Estimated by a model fitted to DFT

Crystal; Method; Remark; Work of separation [J/m²]
KNiF3(100) (Pm-3m) grown on NaCl(110) (Fm-3m); ML-predicted r2SCAN+rVV10; -; 0.64
I4/mmm In(110) on Fm-3m Co2MnAl(111); ML-predicted r2SCAN+rVV10; -; 2.91
Co2FeAl(110) (Fm-3m) grown on GdScO3(100) (Pnma); ML-predicted r2SCAN+rVV10; this method failed a lab check: work of separation; 1.66
W(111) (Im-3m) grown on BaMg2As2(0001) (P-3m1); ML-predicted r2SCAN+rVV10; this method failed a lab check: work of separation; 2.82
TaN(10-11) (P-6m2) grown on Co2MnSi(110) (Fm-3m); ML-predicted r2SCAN+rVV10; -; 4.21
ScB2(10-11) (P6/mmm) grown on PbTe(111) (Fm-3m); ML-predicted r2SCAN+rVV10; this method failed a lab check: work of separation; 1.42
MgAu(110) (Pm-3m) grown on BeF2(10-11) (P3_121); ML-predicted r2SCAN+rVV10; this method failed a lab check: work of separation; 0.68
Ag3PS4(010) (Pmn2_1) grown on RbLaS2(0001) (R-3m); ML-predicted r2SCAN+rVV10; -; 0.27
Ag(111) (Fm-3m) grown on ZnTe(111)A (F-43m); ML-predicted r2SCAN+rVV10; this method failed a lab check: work of separation; 0.86
CuPd(110) on B-ended TiB2(0001) (aluminium diboride structure); ML-predicted r2SCAN+rVV10; this method has passed no lab check, and failed one on pairs that react; 4.22
W(110)/Ta2C(01−12) (anti-CdI2 structure) interface; ML-predicted r2SCAN+rVV10; this method has passed no lab check, and failed one on pairs that react; 4.33
TaSb2(10-1) (C2/m) grown on LaGaO3(110) (Pnma); ML-predicted r2SCAN+rVV10; this method failed a lab check: work of separation; 0.66
Cu3Ge(100) (Pmmn) grown on La10Si8O3(10-10) (P6/mmm); ML-predicted r2SCAN+rVV10; -; 2.16
Pt3Sn(111) on Nb2C(01−12) (anti-CdI2 structure); ML-predicted r2SCAN+rVV10; this method has passed no lab check, and failed one on pairs that react; 3.79
Tl(0001)/InTaO4(−111) (wolframite structure) interface; ML-predicted r2SCAN+rVV10; this method failed a lab check: a work of adhesion's change between two substrates; 0.59
Pm-3n Nb3Au(110) on Fd-3m C(100); ML-predicted r2SCAN+rVV10; this method failed a lab check: work of separation; 4.67
Ir(001)/Al-terminated Ti2AlC(0001) (211 MAX structure) interface; ML-predicted r2SCAN+rVV10; this method has passed no lab check, and failed one on pairs that react; 5.83
ScS(100) (Fm-3m) grown on ScPd3(100) (Pm-3m); ML-predicted r2SCAN+rVV10; -; 2.32
Pd(110) (Fm-3m) grown on La(0001) (P6_3/mmc); ML-predicted r2SCAN+rVV10; -; 4.42
ScAlO3(100) (Pnma) grown on Ba3MgNb2O9(11-20) (P-3m1); ML-predicted r2SCAN+rVV10; -; 1.58
Fm-3m Pb(111) on Pm-3m ThRh3(100); ML-predicted r2SCAN+rVV10; -; 3.29
TiRe(111) (Pm-3m) grown on KF(100) (Fm-3m); ML-predicted r2SCAN+rVV10; this method failed a lab check: work of separation; 0.78
SrSiO3(11-1) (C2/c) grown on SrMg2As2(10-11) (P-3m1); ML-predicted r2SCAN+rVV10; -; 0.64
C(110) (Fd-3m) grown on SiC(110) (F-43m); ML-predicted r2SCAN+rVV10; -; 4.12